A fitted model's guesses for known or invented materials:

crystal	theory	remark	result
β-Ga0.75Al1.25O3/β-Ga1.25Al0.75O3 heterojunction on a (001) β-Al0.75In0.5Ga0.75O3 substrate	an ML model of a dielectric-dependent hybrid + SOC	this method failed a lab check	ΔEv (β-Al1.25Ga0.75O3 relative to β-Al0.75Ga1.25O3) -0.13 eV
YScO3/KTa0.5Nb0.5O3 on BaSn0.5Ge0.5O3(001)	an ML model of a dielectric-dependent hybrid + SOC	this method failed a lab check	ΔEv (YScO3 relative to KTa0.5Nb0.5O3) -0.07 eV
AgNbO3/SrHfO3 heterojunction on a (001) PbZr0.25Ti0.75O3 substrate	an ML model of a dielectric-dependent hybrid + SOC	this method failed a lab check	ΔEv (AgNbO3 relative to SrHfO3) 1.21 eV
La0.5Bi0.5Ga0.5Y0.5O3/Y0.5La0.5ScO3 heterojunction on a (001) K0.5Ag0.5NbO3 substrate	an ML model of a dielectric-dependent hybrid + SOC	this method failed a lab check	ΔEv (La0.5Bi0.5Ga0.5Y0.5O3 relative to La0.5Y0.5ScO3) 0.74 eV